# Approximate values from a learned model (not simulated directly)

Formula & Space group & Functional & Interband ε2 (1.25 eV) \\
\hline
monoclinic ordered La$_{8}$Mg$_{0.5}$Zn$_{0.5}$Al$_{2}$ & Cm, No. 8 & ML-r2SCAN & 44 \\
Sr2NiCuMg4 & Amm2 & ML-r2SCAN & 18 \\
trigonal AuAlB & P3$_{2}$12, No. 153 & ML-r2SCAN & 22 \\
orthorhombic NbZn$_{2}$Rh & Amm2, No. 38 & ML-r2SCAN & 35 \\